Neural-network predictions (not calculations).

ML-r²SCAN run on PdTiP (space group Pnma), pair of Pd_Ti and Ti_Pd antisite defects, charge: 0 finished: formation energy of a close antisite pair = 1.5 eV
ML-r2SCAN+rVV10 on a learned potential's paths run on Si₂S₃ (space group Pnma), vacancy-mediated S self-diffusion, ion charge: -2, path: the easiest finished: migration energy = 0.9 eV